Estimates for ideal, clean interfaces

formula; functional; remark; result
Cmcm Y3Ge4(001) on I4/mcm Co2B(110); ML-predicted r²SCAN+rVV10; -; ideal work of separation (W_sep) 3.5 J m-2
cubic Fe (110) grown on hexagonal MoP (0001); ML-predicted r²SCAN+rVV10; -; ideal work of separation (W_sep) 5.1 J m-2
Pnma Fe3C(010) on I4/mmm WSi2(110); ML-predicted r²SCAN+rVV10; -; ideal work of separation (W_sep) 4.3 J m-2
tetragonal In (110) grown on orthorhombic Cu3Al (001); ML-predicted r²SCAN+rVV10; -; ideal work of separation (W_sep) 1.9 J m-2
tetragonal FeNi (100) grown on cubic Mo3Si (111); ML-predicted r²SCAN+rVV10; -; ideal work of separation (W_sep) 5.1 J m-2
monoclinic BaTi2O5 (10-1) grown on tetragonal BaTiO3 (210); ML-predicted r²SCAN+rVV10; -; ideal work of separation (W_sep) 1.9 J m-2
cubic Au (111) grown on orthorhombic Cu3Al (021); ML-predicted r²SCAN+rVV10; -; ideal work of separation (W_sep) 2.8 J m-2
hexagonal Ti2GaC (0001) grown on orthorhombic Ir2Si (001); ML-predicted r²SCAN+rVV10; -; ideal work of separation (W_sep) 5.4 J m-2
cubic CaF2 (111) grown on trigonal BaMg2As2 (0001); ML-predicted r²SCAN+rVV10; -; ideal work of separation (W_sep) 0.5 J m-2
cubic CoAl (110) grown on cubic Mo3Ga (110); ML-predicted r²SCAN+rVV10; -; ideal work of separation (W_sep) 4.7 J m-2
tetragonal RuO2 (101) grown on rhombohedral SmSI (0001); ML-predicted r²SCAN+rVV10; this method failed a lab check: work of separation; ideal work of separation (W_sep) 0.3 J m-2
orthorhombic Bi2O2S (021) grown on tetragonal Cu2S (102); ML-predicted r²SCAN+rVV10; -; ideal work of separation (W_sep) 0.8 J m-2
Fm-3m VN(100) on P63/mmc Sr(0001); ML-predicted r²SCAN+rVV10; -; ideal work of separation (W_sep) 1.2 J m-2
Be (0001) on a Li3PO4 (010) substrate; ML-predicted r²SCAN+rVV10; this method failed a lab check: a work of adhesion's change between two substrates; separation work 0.7 J m-2
cubic LaSb (100) grown on tetragonal MgF2 (100); ML-predicted r²SCAN+rVV10; this method failed a lab check: work of separation; ideal work of separation (W_sep) 0.7 J m-2
hexagonal HfB2 (11-20) grown on hexagonal NiSb (0001); ML-predicted r²SCAN+rVV10; -; ideal work of separation (W_sep) 4 J m-2
cubic NdCd (100) grown on trigonal IrGe4 (10-10); ML-predicted r²SCAN+rVV10; -; ideal work of separation (W_sep) 2.9 J m-2
monoclinic Ni3Sn4 (001) grown on tetragonal ThOS (001); ML-predicted r²SCAN+rVV10; this method failed a lab check: work of separation; ideal work of separation (W_sep) 0.9 J m-2
CuAu (101) on a LiGaO2 (100) substrate; ML-predicted r²SCAN+rVV10; this method failed a lab check: a work of adhesion's change between two substrates; separation work 1.4 J m-2
P63/mmc Sr(0001) on P-3m1 MgCl2(0001); ML-predicted r²SCAN+rVV10; this method failed a lab check: work of separation; ideal work of separation (W_sep) 0.2 J m-2
cubic Ca (100) grown on hexagonal Nb2GaC (0001); ML-predicted r²SCAN+rVV10; -; ideal work of separation (W_sep) 2.1 J m-2
Pnnm NiSb2(010) on R-3m Y2C(10-14); ML-predicted r²SCAN+rVV10; -; ideal work of separation (W_sep) 2.1 J m-2
cubic Ta (110) grown on rhombohedral RbHoSe2 (0001); ML-predicted r²SCAN+rVV10; this method failed a lab check: work of separation; ideal work of separation (W_sep) 0.3 J m-2
hexagonal WC (11-20) grown on trigonal V6C5 (0001); ML-predicted r²SCAN+rVV10; -; ideal work of separation (W_sep) 5.3 J m-2
P6422 TaSi2(10-10) on C2/m CuAl(001); ML-predicted r²SCAN+rVV10; -; ideal work of separation (W_sep) 3.3 J m-2
Pm-3m ScPd3(111) on P63/mmc WSe2(0001); ML-predicted r²SCAN+rVV10; this method failed a lab check: work of separation; ideal work of separation (W_sep) 1.2 J m-2
cubic Al (111) grown on orthorhombic LaCrO3 (110); ML-predicted r²SCAN+rVV10; this method failed a lab check: work of separation; ideal work of separation (W_sep) 1.9 J m-2
Bi (0001) on a BaWO4 (001) substrate; ML-predicted r²SCAN+rVV10; this method failed a lab check: a work of adhesion's change between two substrates; separation work 0.3 J m-2
P4132 Nb3Al2C(100) on R-3m AgScO2(01-12); ML-predicted r²SCAN+rVV10; this method failed a lab check: work of separation; ideal work of separation (W_sep) 2.3 J m-2
cubic PrCd (111) grown on orthorhombic ScSi (001); ML-predicted r²SCAN+rVV10; -; ideal work of separation (W_sep) 1.9 J m-2
rhombohedral PtCoO2 (01-12) grown on monoclinic TiO (20-1); ML-predicted r²SCAN+rVV10; -; ideal work of separation (W_sep) 3.2 J m-2
cubic AlAs (110) grown on tetragonal CaCrO4 (101); ML-predicted r²SCAN+rVV10; -; ideal work of separation (W_sep) 1 J m-2